Estimates for ideal, clean interfaces

Fd-3m TiW (100) [bcc (100)]/I4/m Nb₄N₅ (100) interface by ML-predicted r2SCAN+rVV10 -> work of separation 4.03 J/m²
P4mm PbTiO₃ (100)/I4/mmm Sm₂O₂Te (102) interface by ML-predicted r2SCAN+rVV10 -> work of separation 1.72 J/m²
Im-3m Li(110) on C2/m Nb2Se(001) by ML-predicted r2SCAN+rVV10 -> work of separation 1.25 J/m²
Cmcm ZrSi₂ (010)/I4/mcm Mo₂B (101) interface by ML-predicted r2SCAN+rVV10 -> work of separation 4.76 J/m²
Pa-3 MgSe₂ (100)/F-43m ZnS (110) interface by ML-predicted r2SCAN+rVV10 -> work of separation 0.39 J/m²
I4₁md NbP (001)/I4/mmm Na₄OI₂ (001) interface by ML-predicted r2SCAN+rVV10 (remark: this method failed a lab check: work of separation) -> work of separation 0.77 J/m²
Pnma LaYO₃ (100)/Pm-3m CsPbF₃ (110) interface by ML-predicted r2SCAN+rVV10 -> work of separation 0.87 J/m²
Fm-3m DyH₂ (111)/P-3m1 Tm₂O₂S (0001) interface by ML-predicted r2SCAN+rVV10 (remark: this method failed a lab check: work of separation) -> work of separation 2.35 J/m²
I41/amd CaCrO4(101) on I-42d CdSnAs2(110) by ML-predicted r2SCAN+rVV10 -> work of separation 0.55 J/m²
P-4m2 Ga2AsP(001) [zincblende (100)] on Fm-3m CaS(100) by ML-predicted r2SCAN+rVV10 -> work of separation 0.85 J/m²
Fm-3m Pd (111)/Fm-3m RbBr (100) interface by ML-predicted r2SCAN+rVV10 (remark: this method failed a lab check: work of separation) -> work of separation 0.55 J/m²
Fm-3m Ir (111)/P6₃/mmc LiO (0001) interface by ML-predicted r2SCAN+rVV10 (remark: this method failed a lab check: work of separation) -> work of separation 1.18 J/m²
Pnma Ni₂Si (101)/Pnma NiGe (001) interface by ML-predicted r2SCAN+rVV10 -> work of separation 2.9 J/m²
Fd-3m MgCu₂ (111)/P4/nmm ZrSiSe (001) interface by ML-predicted r2SCAN+rVV10 -> work of separation 1.1 J/m²
P-3m1 TiS₂ (0001)/Fm-3m CdF₂ (111) interface by ML-predicted r2SCAN+rVV10 -> work of separation 0.3 J/m²
P-62m Pd₂Si (0001)/P6/mmm TaB₂ (0001) interface by ML-predicted r2SCAN+rVV10 -> work of separation 4.47 J/m²
I4/mmm In (001)/Fm-3m SrF₂ (110) interface by ML-predicted r2SCAN+rVV10 (remark: this method failed a lab check: work of separation) -> work of separation 0.34 J/m²
P6₃/mmc Ti₂AlN (10-10)/I4₁/amd ScPO₄ (100) interface by ML-predicted r2SCAN+rVV10 (remark: this method failed a lab check: work of separation) -> work of separation 0.65 J/m²
C2221 BaNb2O6(010) on R3m GeTe(11-20) by ML-predicted r2SCAN+rVV10 -> work of separation 0.55 J/m²
Im-3m Ta (110)/Immm RbO (011) interface by ML-predicted r2SCAN+rVV10 (remark: this method failed a lab check: work of separation) -> work of separation 0.44 J/m²
I4₁/amd Mo₂N (001)/P6₃/mmc MoS₂ (0001) interface by ML-predicted r2SCAN+rVV10 (remark: this method failed a lab check: work of separation) -> work of separation 1.21 J/m²
F-43m TiPtGe (110)/I-42d CuInSe₂ (110) interface by ML-predicted r2SCAN+rVV10 -> work of separation 2.04 J/m²
La (111)–CeO₂ (110) interface by ML-predicted r2SCAN+rVV10 (remark: this method failed a lab check: a work of adhesion's change between two substrates) -> work of separation 2.62 J/m²
Fd-3m YRh₂ (100)/Pca2₁ CoAsS (100) interface by ML-predicted r2SCAN+rVV10 (remark: this method failed a lab check: work of separation) -> work of separation 2.9 J/m²